Surrogate-model predictions

| Formula | Symmetry | Case | Functional | Result |
|---|---|---|---|---|
| ZrO2 | P42/nmc | vacancy-mediated Mn diffusion, tetragonal, on Zr's site, paired with a vacancy of Zr, charge -3 | ML-predicted r2SCAN | migration barrier 3.13 eV |
| wurtzite AlN | - | Pt atom at an interstitial site with charge +2 | estimated r2SCAN | rate-limiting migration barrier 1.62 eV |
| GaP | F-43m | interstitial Sn diffusion, zinc-blende, charge +2 | ML-estimated r2SCAN | kinetic barrier to long-range diffusion 1.34 eV |
| BeO | P63mc | migration of interstitial antimony, wurtzite, charge -1 | estimated r2SCAN | migration barrier 1.33 eV |
| Cu2O | Pn-3m | migration of interstitial chromium, cuprite, charge +3 | ML-estimated HSE06 | kinetic barrier to long-range diffusion 0.9 eV |
| bulk hexagonal BN | - | +2 state of interstitial Co | ML-predicted r2SCAN | migration energy 0.43 eV |
| β-Si3N4 | - | Zr_int in the 0 charge state | ML-estimated r2SCAN | rate-limiting migration barrier 0.53 eV |
| C | Fd-3m | As(i), q = +1, diamond-cubic | ML-estimated HSE06 | migration barrier 4.03 eV |
| Si | Fd-3m | N migration by the vacancy mechanism, diamond-cubic, on Si's site, paired with a vacancy of Si, charge +2 | surrogate HSE06 | migration barrier 3 eV |
| HfZrO4 | Pc | 0 state of interstitial Mn atoms, ordered ferroelectric | ML-r2SCAN | migration barrier 1.88 eV |
| InP | - | Se atom at an interstitial site, q = -2, zinc-blende | ML-predicted r2SCAN | kinetic barrier to long-range diffusion 1.05 eV |
| 4H-SiC | - | interstitial vanadium diffusion, charge state +1 | estimated HSE | migration barrier 3.07 eV |